Machine-learning estimates, not calculations

HfO2 [Pca2_1, orthorhombic], carbon replacing oxygen paired with indium replacing hafnium by ML-estimated DFT-HSE06 → binding energy (positive if they attract) (Fermi level at the conduction band's bottom) -0.15 eV
alpha-Al2O3 [R-3c], Mo on Al's site next to interstitial Li by ML-DFT-HSE06 → binding energy (positive if they attract) (Mo_Al(+2) + Li_i(+1) → Mo_Al–Li_i(+3)) -0.72 eV
GaAs, indium replacing gallium paired with an interstitial sodium atom by estimated DFT-HSE06 → binding energy (positive if they attract) (between neutral defects) 0.04 eV
monoclinic ZrO2 [P2_1/c, monoclinic], arsenic replacing oxygen paired with an interstitial fluorine atom by ML-DFT-HSE06 → binding energy (positive if they attract) (As_O(+5) + F_i(0) → As_O–F_i(+5)) 1.65 eV
GaN, barium replacing gallium paired with manganese replacing gallium by ML-DFT-HSE06 → binding energy (positive if they attract) (Ba_Ga(-1) + Mn_Ga(0) → Ba_Ga–Mn_Ga(-1)) 0.57 eV
HfZrO4 [Pc], interstitial Cu next to interstitial O, an ordered alloy by ML-estimated DFT-HSE06 → binding energy (positive if they attract) (Cu_i(+1) + O_i(-2) → Cu_i–O_i(-1)) 0.69 eV
4H-SiC [P6_3mc, hexagonal], tantalum replacing carbon paired with an interstitial nitrogen atom by ML-estimated DFT-HSE06 → binding energy (positive if they attract) (Ta_C(+2) + N_i(+1) → Ta_C–N_i(+3)) 0.18 eV
beta-Ga2O3, interstitial hydrogen atom paired with an interstitial vanadium atom by surrogate DFT-HSE06 → binding energy (positive if they attract) (H_i(+1) + vanadium_i(+2) → H_i–vanadium_i(+3)) -0.59 eV